Estimated by a model fitted to DFT

Within ML-r2SCAN+rVV10, ZrGeTe4 (010) (Cmc21) covered by Li2S (110) (Fm-3m) is found to have a separation work of 0.3 J/m^2.